Estimates for ideal, clean interfaces

When a C49 ZrSi2(001)/β′-TaRu(101) junction is calculated with ML-r2SCAN+rVV10, the work of separation is 4.02 J/m².
When a cubic InP(110)/ferroelectric orthorhombic ZrO2(110) junction is calculated with ML-r2SCAN+rVV10, the work of separation is 0.73 J/m².